Machine-learning estimates, not calculations

## 4H-SiC (P63mc), Ga on Si's site next to interstitial N
ML-predicted HSE results
remark: shallow levels aren't counted
transition level above valence band (0/-1): 1.75 eV

## cadmium(II) telluride, diffusion of interstitial Cr, net charge 0
estimated r²SCAN results
migration barrier: 0.49 eV

## ZrSiO4 (I41/amd), F on O's site next to Ta on Zr's site
ML-HSE results
remark: shallow levels aren't counted
transition level above valence band (+1/0): 4.91 eV

## alpha-aluminium oxide, Ge$_\text{Al}$–Mo$_\text{Al}$
ML-HSE results
binding energy (positive if they attract) (Ge_Al(-1) + Mo_Al(0) → Ge_Al–Mo_Al(-1)): 0.44 eV

## molybdenite (molybdenum(IV) sulfide) (P6$_3$/mmc, no. 194), Nb$_\text{Mo}$–Mn$_\text{i}$
ML-predicted HSE results
binding energy (positive if they attract) (Nb_Mo(-1) + Mn_i(+1) → Nb_Mo–Mn_i(0)): 0.59 eV

## magnesium monoxide, Br$_\text{O}$–N$_\text{O}$
ML-predicted HSE results
remark: shallow levels aren't counted
transition level below conduction band (+3/+2): 6.28 eV

## BAs (F-43m), Mo migration by the interstitial mechanism, zinc-blende, charge +3
ML-r²SCAN results
migration barrier: 2.67 eV

## ZnTe (F-43m), Ta migration by the vacancy mechanism, zinc-blende, on Zn's site, paired with a vacancy of Zn, charge +1
estimated HSE results
migration barrier: 1.65 eV

## m-hafnium dioxide, Mn$_\text{Hf}$–Sc$_\text{Hf}$
estimated HSE results
binding energy (positive if they attract) (Mn_Hf(-2) + Sc_Hf(-1) → Mn_Hf–Sc_Hf(-3)): -0.36 eV

## zinc blende SiGe (F$\bar{4}$3m, no. 216), V$_\text{Ge}$–Ni$_\text{i}$, ordered alloy structure
ML-estimated HSE results
binding energy (positive if they attract) (v_Ge(-1) + Ni_i(0) → v_Ge–Ni_i(-1)): 1.72 eV

## fluorite calcium difluoride, Hf$_\text{Ca}$–N$_\text{i}$
surrogate HSE results
remark: shallow levels aren't counted
transition level above valence band (+3/+2): 2.63 eV

## baddeleyite (zirconium oxide), Ba$_\text{Zr}$–Li$_\text{Zr}$
ML-predicted HSE results
binding energy (positive if they attract) (Ba_Zr(-2) + Li_Zr(-1) → Ba_Zr–Li_Zr(-3)): 1.52 eV

## rutile tin(IV) oxide, Cd$_\text{Sn}$–Cl$_\text{O}$
ML-estimated HSE results
binding energy (positive if they attract) (Cd_Sn(-1) + Cl_O(+1) → Cd_Sn–Cl_O(0)): 1.57 eV

## antiferrodistortive strontium titanium oxide, Se$_\text{O}$–Ta$_\text{Ti}$
ML-estimated HSE results
binding energy (positive if they attract) (Se_O(0) + Ta_Ti(+1) → Se_O–Ta_Ti(+1)): -0.18 eV

## CuAu-type InGaAs$_2$, Ca$_\text{Ga}$–La$_\text{In}$, ordered alloy structure
estimated HSE results
remark: shallow levels aren't counted
transition level above valence band (0/-1): 0.1 eV

## anatase titanium(IV) oxide, Nb$_\text{Ti}$–Cu$_\text{i}$
ML-estimated HSE results
binding energy (positive if they attract) (Fermi level at the conduction band's bottom): -0.06 eV